Estimated by a model fitted to DFT

- quartz-type GeO2, first-neighbour pair formed by substitutional Zn on the Ge site and the Hf_Ge substitutional defect: estimated HSE06 energy released by the reaction Hf_Ge(0) + Zn_Ge(0) → Hf_Ge–Zn_Ge(0) 0.67 eV
- monoclinic ZrO2, C on Zr's site next to P on O's site: ML-HSE06 pair binding energy at total charge +5 3.91 eV
- SiGe, ordered as zinc blende (the real alloy is random), complex of Ag replacing a Si atom and Zn on the Ge site: estimated HSE06 defect-pair binding energy for Ag_Si(+1) + Zn_Ge(-2) → Ag_Si–Zn_Ge(-1) 1.11 eV
- diamond cubic Si (Fd-3m), S on Si's site next to interstitial vanadium (V, which isn't a vacancy): ML-estimated HSE06 hybrid DFT binding energy (positive if they attract) (S_Si(0) + vanadium_i(0) → S_Si–vanadium_i(0)) 1.65 eV
- monoclinic HfO2, Mo in place of one Hf atom next to a Be interstitial: surrogate HSE06 pair binding energy for a Fermi level at mid-gap -0.17 eV
- wurtzite AlN, complex of yttrium substituting for aluminum and zinc replacing an aluminum atom: ML-estimated HSE06 neutral binding energy 0.16 eV
- beta-Ga2O3 (C2/m), N_O substitution paired with a Ta atom occupying a Ga site: ML-estimated HSE06 association energy for N_O(0) + Ta_Ga(+2) → N_O–Ta_Ga(+2) -0.18 eV
- anatase (TiO2), Sc_Ti-H_i pair: ML-estimated HSE06 neutral-state association energy 2.94 eV
- low quartz (SiO2), one Sc atom in place of a host Si atom directly beside H at an interstitial site: ML-predicted HSE06 neutral-state association energy 6.08 eV
- cubic Y2O3, extra, interstitial H atom beside C in place of one O atom: surrogate HSE06 stabilization energy of the pair in C_O(0) + H_i(-1) → C_O–H_i(-1) 2.03 eV
- α-Al2O3, substitutional Cu on the Al site next to S occupying one O site: ML-HSE06 binding energy (attraction positive) for Cu_Al(+1) + S_O(+3) → Cu_Al–S_O(+4) 3.47 eV
- hafnon, HfSiO4, Mg on Si's site next to Ti on Si's site: estimated HSE06 energy lowering upon pairing, Mg_Si(-2) + Ti_Si(-1) → Mg_Si–Ti_Si(-3) -0.67 eV
- Hf0.5Zr0.5O2 in hafnia's polar orthorhombic form, with Hf and Zr in alternate (001) planes, substitutional As on the Zr site with Si at a site normally held by O as its nearest neighbour: ML-HSE06 binding energy of the complex formed via As_Zr(+1) + Si_O(0) → As_Zr–Si_O(+1) 2.44 eV
- alpha-SnO (P4/nmm), complex of a C atom occupying a Sn site and F on the O site: ML-estimated HSE06 stabilization energy of the pair in C_Sn(+2) + F_O(+1) → C_Sn–F_O(+3) 0.39 eV
- CaF2 (Fm-3m), interstitial H atom in the first coordination shell of substitutional C on the Ca site: surrogate HSE06 pair binding energy (C_Ca(-3) + H_i(-1) → C_Ca–H_i(-4)) 1.7 eV
- wurtzite GaN, As on Ga's site next to B on Ga's site: ML-HSE06 pair binding energy at total charge 0 0.49 eV
- germanium, Be_Ge-N_i complex: surrogate HSE06 binding energy for all-neutral constituents 1.61 eV
- β-Si3N4, Br at a N site next to Ca at a Si site: estimated HSE06 binding energy of the complex formed via Br_N(+2) + Ca_Si(-1) → Br_N–Ca_Si(+1) 2.4 eV
- wurtzite ZnO, Mo atom occupying a Zn site beside an Ag_Zn substitution: ML-HSE06 binding energy (positive if they attract) (between neutral defects) 2.02 eV
- tetragonal SrTiO3, nearest-neighbour pair of the S-on-O substitution and an extra Ni atom between lattice sites: ML-estimated HSE06 binding energy (positive if they attract) (between neutral defects) 0.2 eV